Zn3Fe20Co2Mo4Ir5 in R3m
functional: ML-r2SCAN
daylight transmittance of a 10 nm film: 15.1 %

ZnMo4Ir3Au2 in I-42d
functional: ML-r2SCAN
daylight transmittance of a 10 nm film: 11.2 %